Pb2ZrO4 in P42/mbc, native oxygen interstitial (O_i) by ML-HSE06 (remark: further charges may be stable) -> transition level above valence band (+1/0) 0.5 eV
GaAl3Te4 in P3m1, Al on Ga's site by ML-DD-RSH-CAM (remark: further charges may be stable) -> transition level above valence band (+1/0) 0.0 eV
MgCdGe2As4 in I-4, substitutional selenium impurity at the arsenic site (Se_As) by ML-HSE06 (remark: further charges may be stable) -> transition level above valence band (+1/0) 1.1 eV
ordered Hg0.5Cd0.5S in Pna21, substitutional fluorine impurity at the sulfur site (F_S) by ML-HSE06 (remark: further charges may be stable) -> transition level above valence band (+1/0) 1.3 eV
CdS (cadmium sulfide) in F-43m, sulfur vacancy defect (Vac_S) by ML-HSE06 (remark: further charges may be stable) -> transition level above valence band (+1/0) 1.4 eV
HgBeTe2 in I-42d, substitutional lanthanum impurity at the mercury site (La_Hg) by ML-HSE06 (remark: further charges may be stable) -> transition level above valence band (+1/0) 1.6 eV
Na2Ta2Ga3N7 in R3m, substitutional carbon impurity at the nitrogen site (C_N) by ML-PBE0 (remark: further charges may be stable) -> transition level above valence band (+1/0) 0.2 eV
LiGaS2 (lithium thiogallate) in P3m1, antisite gallium on the sulfur sublattice (Ga_S) by ML-HSE06 (remark: further charges may be stable) -> transition level above valence band (+1/0) 1.8 eV